A fitted model's guesses for real and hypothetical materials

With ML-r2SCAN+rVV10, we obtain for lanthanum rhodate (001) [Pnma] deposited on PrHg(110) [Pm-3m] (remark: this method failed a lab check) an ideal work of separation of 3.38 J/m².

With ML-r²SCAN, we obtain for Bi2Hg2In4SrAs6 [P-6m2, hexagonal] an electrical resistivity at 300 K of 91 μΩ-cm.